Surrogate-model predictions

According to ML-estimated r2SCAN+rVV10, a film of PtSi(101) (Pnma) on YSi(111) (Cmcm) has a W_sep of 2.72 J/m².
At the ML-estimated r2SCAN+rVV10 level, a film of Mo3Te4(10-11) (R-3) on GeO2(01-11) (P3121) (remark: this method failed a lab check: work of separation) shows a W_sep of 1.05 J/m².
At the ML-estimated r2SCAN+rVV10 level, CaWO4(001) covered by Pb(001) (remark: this method failed a lab check: a work of adhesion's change between two substrates) shows a W_sep of 0.33 J/m².
According to ML-estimated r2SCAN+rVV10, a film of Ca3PN(110) (Pm-3m) on ZnS(110) (F-43m) has a W_sep of 0.69 J/m².
According to ML-estimated r2SCAN+rVV10, a film of Nb3Al2C(100) (P4132) on Bi2Ru2O7(100) (Fd-3m) has a W_sep of 4.81 J/m².
At the ML-estimated r2SCAN+rVV10 level, a film of V(100) (Im-3m) on BaNb4O6(001) (P4/mmm) shows a W_sep of 3.73 J/m².
At the ML-estimated r2SCAN+rVV10 level, a film of SrPd2(111) (Fd-3m) on Pd3Sn(111) (Pm-3m) shows a W_sep of 2.26 J/m².
At the ML-estimated r2SCAN+rVV10 level, Pnma Pd3B(001) on Pnma GdAlO3(001) (remark: this method failed a lab check: work of separation) shows a W_sep of 2.1 J/m².
At the ML-estimated r2SCAN+rVV10 level, a film of Cu2ZnGeS4(110) (I-42m) on LiC(011) (Immm) shows a W_sep of 0.85 J/m².
At the ML-estimated r2SCAN+rVV10 level, a film of SnO2(100) (P42/mnm) on BeSiN2(010) (Pna21) shows a W_sep of 2.81 J/m².
At the ML-estimated r2SCAN+rVV10 level, a film of YSe(100) (Fm-3m) on La2BiO2(101) (I4/mmm) shows a W_sep of 1.08 J/m².
At the ML-estimated r2SCAN+rVV10 level, TaN-terminated tungsten carbide-structured TaN(10−11) covered by Ta(110) (remark: this method has passed no lab check, and failed one on pairs that react) shows a W_sep of 5.02 J/m².
At the ML-estimated r2SCAN+rVV10 level, a film of MgCu2(111) (Fd-3m) on NdCd(111) (Pm-3m) shows a W_sep of 2.35 J/m².
According to ML-estimated r2SCAN+rVV10, a film of HfN(100) (Fm-3m) on SiC(110) (F-43m) (remark: this method failed a lab check: work of separation) has a W_sep of 2.79 J/m².
According to ML-estimated r2SCAN+rVV10, a film of CuCrO2(1-102) (R-3m) on CaZrO3(100) (Pnma) has a W_sep of 1.2 J/m².
At the ML-estimated r2SCAN+rVV10 level, a film of YSi(001) (Cmcm) on Cu2O(111) (Pn-3m) (remark: this method failed a lab check: work of separation) shows a W_sep of 2.37 J/m².
According to ML-estimated r2SCAN+rVV10, a film of NbIr3(111) (Pm-3m) on YMg(111) (Pm-3m) has a W_sep of 3.65 J/m².
According to ML-estimated r2SCAN+rVV10, a film of HfC(100) (Fm-3m) on Ag3AsS4(010) (Pmn21) (remark: this method failed a lab check: work of separation) has a W_sep of 1.27 J/m².
According to ML-estimated r2SCAN+rVV10, a film of NdHg(110) (Pm-3m) on CaTiO3(100) (Pnma) (remark: this method failed a lab check: work of separation) has a W_sep of 1.88 J/m².
At the ML-estimated r2SCAN+rVV10 level, Fd-3m CoAl2O4(100) on I4/mmm Rb2HgO2(001) shows a W_sep of 0.95 J/m².
According to ML-estimated r2SCAN+rVV10, Pm-3m ScPd3(111) on Pm-3m VIr3(111) has a W_sep of 4.74 J/m².
At the ML-estimated r2SCAN+rVV10 level, a film of ScPdSb(110) (F-43m) on Sc2S3(001) (Fddd) shows a W_sep of 1.06 J/m².
At the ML-estimated r2SCAN+rVV10 level, a film of ZrSi(001) (Cmcm) on W(110) (Im-3m) shows a W_sep of 4.22 J/m².
According to ML-estimated r2SCAN+rVV10, Ce(111) on B-ended NbB2(0001) (aluminium diboride structure) (remark: this method has passed no lab check, and failed one on pairs that react) has a W_sep of 4.97 J/m².